Estimates from a network trained on simulations:

## GaN–a-La0.7Nb0.3O1.8 interface
ML-r2SCAN with hybrid band edges results
remark: a learned potential made the glass; this method failed a lab check
conduction band offset (insulator relative to the semiconductor): 1.59 eV

## Pb4Sn2Ta2O13 in Imm2, orthorhombic
ML-r2SCAN results
electron band mass: 0.46 m₀